## Al(111) on top of ZnWO4(010) (wolframite structure)
ML-r²SCAN+rVV10 with HSE06 band edges results
barrier height Φ_Bn: 0.3 eV